## SrSi51 (space group R3), (3-1-21) surface
ML-r²SCAN results
γ_surf: 1.36 J/m²

## AlCaPdRu3 (space group P-1), (1-20)-oriented surface
ML-r²SCAN results
γ_surf: 1.73 J/m²